Crystal	Space group	Functional	Electron band mass [m₀]
TeH4SeBr12	#15	ML-r²SCAN+rVV10	1.57